crystal & symmetry & system & functional & result \\
\hline
(0001)-oriented Mn$_3$Mg$_{10}$ surface & P6$_3$/mmc, #194 & - & ML-RPBE & RPBE-calculated nitrogen adsorption energy ΔE_N* -0.81 eV \\
(001)-oriented TiTa$_3$Si$_2$ surface & Fmm2, #42 & - & ML-BEEF-vdW, on RPBE's structures & H adsorption energy (BEEF-vdW) -0.93 eV \\
(0001)-oriented Pd$_{12}$Ti$_6$Sn surface & R$\bar{3}$, #148 & - & ML-RPBE & RPBE-calculated hydrogen adsorption energy ΔE_H* -0.28 eV \\
(100)-oriented Hf$_4$Mn$_4$Co$_3$Sn$_6$Ir$_3$ surface & Im$\bar{3}$m, #229 & - & ML-RPBE & RPBE-calculated hydrogen adsorption energy ΔE_H* -0.69 eV \\
(010)-oriented Sc$_3$TlO$_6$ surface & Fdd2, #43 & - & an ML model of the study of adsorption in HSE06+D4 (starting from r2SCAN's structures) & energy change on hydrogen adsorption using the HSE06 hybrid functional with Grimme's D4 dispersion -1.57 eV \\
(14$\bar{5}$0)-oriented CuSc$_7$S$_6$ surface & R$\bar{3}$, #148 & - & ML-RPBE & RPBE-calculated hydrogen adsorption energy ΔE_H* -0.35 eV \\
(2$\bar{1}$$\bar{1}$2)-oriented Mg$_4$Zr$_3$Ti$_9$Nb$_2$N$_{12}$ surface & P31m, #157 & - & ML-RPBE & RPBE-calculated oxygen adsorption energy ΔE_O* -2.62 eV \\
Sr3Pd2In9 & Immm & (110) surface & ML-RPBE & RPBE-calculated nitrogen adsorption energy ΔE_N* 0.67 eV \\
(10$\bar{1}$1)-oriented La$_5$Ru$_{19}$P$_{12}$ surface & P$\bar{6}$2m, #189 & - & ML-RPBE & RPBE-calculated oxygen adsorption energy ΔE_O* -0.84 eV \\
(120)-oriented Sr$_2$PtGa$_3$ surface & Pmm2, #25 & - & ML-RPBE & RPBE-calculated chlorine adsorption energy ΔE_Cl* -2.05 eV \\
(0001)-oriented La$_2$Mg$_{12}$Ga$_7$ surface & P$\bar{3}$, #147 & - & ML-DFT (r2SCAN) & r²SCAN adsorption energy of C 2.83 eV \\
(010)-oriented KSn$_2$Ge$_3$ surface & Amm2, #38 & - & ML-RPBE & RPBE-calculated hydrogen adsorption energy ΔE_H* -0.05 eV \\